These calculated values have been blurred a little, so none is exact.

Question: For interstitial Br at the GaP/Si(001) interface (0.84×10¹⁴ per cm²), what is the dopant energy at the interface relative to that in bulk GaP in approximate DFT (r2SCAN)? Answer: about -0.2 eV.
For boron substituted for aluminum or gallium at the interface between Al<sub>0.5</sub>Ga<sub>0.5</sub>As and the GaAs(001) substrate (1.56×10¹⁴ per cm²), we find the approximate hybrid DFT (HSE06) dopant energy at the interface relative to that in bulk Al<sub>0.5</sub>Ga<sub>0.5</sub>As to be 0.0 eV.
Approximate DFT (r2SCAN) dopant energy at the interface relative to that in bulk In<sub>0.5</sub>Ga<sub>0.5</sub>P for Cu_i at the In<sub>0.5</sub>Al<sub>0.5</sub>P/In<sub>0.5</sub>Ga<sub>0.5</sub>P(001) heterointerface (0.78×10¹⁴ per cm²): -0.14 eV.
Next is Be in place of Ga or In at the interface of In0.25Ga0.75N on GaN(0001) (2.85×10¹⁴ per cm²), where approximate hybrid DFT (HSE06) puts the dopant energy at the interface relative to that in bulk In<sub>0.25</sub>Ga<sub>0.75</sub>N at 0.10 eV.
The dopant energy at the interface relative to that in bulk GaAs for magnesium substituted for aluminum or gallium at the interface between Al<sub>0.25</sub>Ga<sub>0.75</sub>As and the GaAs(001) substrate (1.56×10¹⁴ per cm²), according to approximate DFT (r2SCAN), is 0.03 eV.
Approximate DFT (r2SCAN) puts the dopant energy at the interface relative to that in bulk In<sub>0.25</sub>Ga<sub>0.75</sub>N for H_i at the In<sub>0.25</sub>Ga<sub>0.75</sub>N/GaN(0001) heterointerface (0.95×10¹⁴ per cm²) at -0.06 eV.
For Cl in an interfacial interstitial site of the Ge-on-Si<sub>0.25</sub>Ge<sub>0.75</sub>(001) heterostructure (1.59×10¹⁴ per cm²) (remark: another sort of site lies lower; the alloy is an ordered stand-in), the dopant energy at the interface relative to that in bulk Si<sub>0.25</sub>Ge<sub>0.75</sub> expected from approximate hybrid DFT (HSE06) is -0.06 eV.
The predicted E(impurity at interface) − E(impurity in bulk Ge) for P in place of Ge or Si at the interface of Ge on Si(111) (1.95×10¹⁴ per cm²), using approximate hybrid DFT (HSE06), is about -0.30 eV.
